Estimates for ideal, clean interfaces

When Cmcm NaAlF4(010) on P2/c ScTaO4(110) is calculated with estimated r2SCAN+rVV10, the work of separation is 1.11 J/m². When Fm-3m Fe3Al(100) on Im-3m W(110) is calculated with estimated r2SCAN+rVV10, the work of separation is 4.82 J/m². We ran estimated r2SCAN+rVV10 on SrMnO$_3$(110) on CaF$_2$(110) and found that its work of separation is 0.96 J/m². When SrO(100) on BaAl$_2$O$_4$(0001) is calculated with estimated r2SCAN+rVV10, the work of separation is 1.56 J/m². When Sb(0001) on AuZn(110) is calculated with estimated r2SCAN+rVV10, the work of separation is 0.85 J/m². We ran estimated r2SCAN+rVV10 on Im-3m K(110) on I41md TaAs(103) and found that its work of separation is 1.02 J/m². We ran estimated r2SCAN+rVV10 on MgPd(111) on c-BN(110) (remark: this method failed a lab check: work of separation) and found that its work of separation is 1.52 J/m². We ran estimated r2SCAN+rVV10 on TaNi$_3$(100) on BaMg$_2$Bi$_2$(10-11) (remark: this method failed a lab check: work of separation) and found that its work of separation is 1.7 J/m². When TiB(101) on YPO$_4$(110) is calculated with estimated r2SCAN+rVV10 (remark: this method failed a lab check: work of separation), the work of separation is 1.59 J/m². When BaZnOS(001) on Si(111) is calculated with estimated r2SCAN+rVV10, the work of separation is 1.27 J/m². We ran estimated r2SCAN+rVV10 on Li(110)/BeAl$_2$O$_4$(101) (olivine structure) (remark: this method failed a lab check: a work of adhesion's change between two substrates) and found that its work of separation is 1.67 J/m². We ran estimated r2SCAN+rVV10 on MgAl$_2$C$_2$(0001) on PrOBr(001) and found that its work of separation is 0.3 J/m². We ran estimated r2SCAN+rVV10 on NbGa$_3$(001) on ThOS(001) (remark: this method failed a lab check: work of separation) and found that its work of separation is 1.59 J/m². When Ag(001)/LaInO$_3$(001) (orthorhombic perovskite structure) is calculated with estimated r2SCAN+rVV10 (remark: this method failed a lab check: a work of adhesion's change between two substrates), the work of separation is 1 J/m². We ran estimated r2SCAN+rVV10 on Ir(111) on LaSn$_3$(100) and found that its work of separation is 3.39 J/m². We ran estimated r2SCAN+rVV10 on Pnma CuSbS2(001) on Cmcm SnSe(010) and found that its work of separation is 0.45 J/m². When I4/mmm Pt2Si(100) on P63/mmc PdTe(10-10) is calculated with estimated r2SCAN+rVV10, the work of separation is 1.46 J/m². We ran estimated r2SCAN+rVV10 on Al(111) on Bi2O3(−101) (bismite structure) (remark: this method failed a lab check: a work of adhesion's change between two substrates) and found that its work of separation is 1.15 J/m². When Pt$_3$Si(11-1) on GeSb$_2$Te$_4$(0001) is calculated with estimated r2SCAN+rVV10 (remark: this method failed a lab check: work of separation), the work of separation is 1.17 J/m². We ran estimated r2SCAN+rVV10 on I4/m Hf5Te4(110) on Fm-3m Co2MnSi(110) and found that its work of separation is 1.98 J/m². We ran estimated r2SCAN+rVV10 on P63/mmc Zr2InN(0001) on Cccm SrGa2Te4(110) (remark: this method failed a lab check: work of separation) and found that its work of separation is 2.47 J/m². When Fm-3m ZrC(100) on Fd-3m ZrW2(100) is calculated with estimated r2SCAN+rVV10, the work of separation is 3.7 J/m². We ran estimated r2SCAN+rVV10 on Pm-3m TbMg(100) on P4/mmm FePt(001) and found that its work of separation is 4.14 J/m². When Sc$_5$Si$_3$(0001) on Bi$_2$O$_2$Te(101) is calculated with estimated r2SCAN+rVV10 (remark: this method failed a lab check: work of separation), the work of separation is 2.78 J/m². When InP(110) on KInTe$_2$(110) is calculated with estimated r2SCAN+rVV10, the work of separation is 0.85 J/m². When Nb(110) on Nb$_3$Si$_2$(110) is calculated with estimated r2SCAN+rVV10, the work of separation is 4.4 J/m². When NbC(100) on Nb$_4$O$_5$(100) is calculated with estimated r2SCAN+rVV10, the work of separation is 3.55 J/m². We ran estimated r2SCAN+rVV10 on Cmcm HfTe5(010) on Pnma ZrPtGe(001) and found that its work of separation is 1.03 J/m². When CuAu(101) on Ta-ended TaN(10−12) (tungsten carbide structure) is calculated with estimated r2SCAN+rVV10 (remark: this method has passed no lab check, and failed one on pairs that react), the work of separation is 3.58 J/m². We ran estimated r2SCAN+rVV10 on InN(11-20) on Ba$_3$In$_2$O$_6$(001) and found that its work of separation is 1.9 J/m². We ran estimated r2SCAN+rVV10 on Ru$_5$Si$_3$(100) on In$_4$Sn$_3$O$_{12}$(001) (remark: this method failed a lab check: work of separation) and found that its work of separation is 2.62 J/m². When Pd$_2$Si(0001) on hexagonal BN(0001) is calculated with estimated r2SCAN+rVV10 (remark: this method failed a lab check: work of separation), the work of separation is 0.52 J/m².